Values estimated by a neural network for known or invented materials (not calculations)

compound	theory	remark	static dielectric constant
amorphous Hf0.71Te0.29O0.8N0.8	ML-DFT-r2SCAN	a learned potential made the glass	24.1
amorphous (HfO2)0.691(WO3)0.278(Nb2O5)0.031	ML-DFT-r2SCAN	a learned potential made the glass	15.7